Estimated by a model fitted to DFT

crystal, theory, remark, interfacial work of separation [J/m²]
P42/mnm SnO2(100) on P42/ncm AuI(001), ML-predicted r2SCAN+rVV10, -, 0.3
Cu6Sn5(100) on top of Au(111), ML-predicted r2SCAN+rVV10, -, 2
LaBi(100) on top of PdCu3(100), ML-predicted r2SCAN+rVV10, -, 2
Ce(001)/ZrSiO4(101), ML-predicted r2SCAN+rVV10, this method failed a lab check: a work of adhesion's change between two substrates, 1.9
Cu3Ge(001) on top of TiB2(0001), ML-predicted r2SCAN+rVV10, -, 4.4
ScB2(11-20) on top of hexagonal GaN(11-20), ML-predicted r2SCAN+rVV10, this method failed a lab check: work of separation, 3
F-43m BeSe(111)A on P63mc ZnS(10-10) [4H polytype], ML-predicted r2SCAN+rVV10, -, 0.7
FePd(101) on top of Mg3Sb2(10-11), ML-predicted r2SCAN+rVV10, this method failed a lab check: work of separation, 1.5
Os(0001) on ZrO2(110) (polar orthorhombic hafnia structure), ML-predicted r2SCAN+rVV10, this method failed a lab check: a work of adhesion's change between two substrates, 2
KErTe2(10-14) on top of SiC2N4(110), ML-predicted r2SCAN+rVV10, -, 0.4
Ba2ZnAs2(110) on top of NdNbO4(22-1), ML-predicted r2SCAN+rVV10, -, 0.7
β-W(110) on top of KPrO2(10-14), ML-predicted r2SCAN+rVV10, this method failed a lab check: work of separation, 1.3
Al(111)/TiSi(110), ML-predicted r2SCAN+rVV10, "this method has passed no lab check, and failed one on pairs that react", 2.1